formula & space group & functional & room-temperature resistivity [micro-ohm cm] \\
\hline
Pd4PtZnI & P4/mmm & ML-r2SCAN & 34 \\
NiAs3 & Im-3 & ML-PBEsol with spin–orbit coupling & 48 \\
PuAg3Po4Ru6S2 & Pm & ML-PBEsol with spin–orbit coupling & 117 \\
TmAl2Ge2 & Amm2 & ML-r2SCAN & 21 \\
Pt3P4 & P21/c & ML-r2SCAN & 24 \\
V3AlBi & R3m & ML-PBEsol & 124 \\
BaCu9Zn4 & I4mm & ML-r2SCAN & 15 \\
Ti6ZnGa4Bi2Au21 & P-4m2 & ML-r2SCAN & 60 \\
Sr3Zn5Fe4Ni5 & R-3m & ML-PBEsol with spin–orbit coupling & 51 \\
Na7Li4Mg3Ru3 & C2/m & ML-r2SCAN & 25 \\
SrZn4Ge12 & Im-3 & ML-PBEsol with spin–orbit coupling & 68 \\
Mg4BiSbN & Cmcm & ML-PBEsol & 43 \\
Mg2HfRh2Ag & P-3m1 & ML-r2SCAN & 18 \\
Hg3In & C222 & ML-r2SCAN & 33 \\
ordered Hf1.5Ti0.5N & P-1 & ML-r2SCAN & 52 \\
YAgGa3 & I4mm & ML-PBEsol & 19 \\
Sc4PtZn3 & P4/mmm & ML-r2SCAN & 29 \\
CaBeSi & P4/nmm & ML-r2SCAN & 57 \\
Zr3V2CrFeRu & R3m & ML-r2SCAN & 44 \\
TbBeB7Mo6C3 & P1 & ML-r2SCAN & 74 \\
Sc9Cr4In2Si2C6 & Cmce & ML-r2SCAN & 79 \\
MnTe2Pd & Cmm2 & ML-PBEsol & 72 \\
BaAuCu & P213 & ML-r2SCAN & 29 \\
Ti2Ga3Fe & I4132 & ML-r2SCAN & 82 \\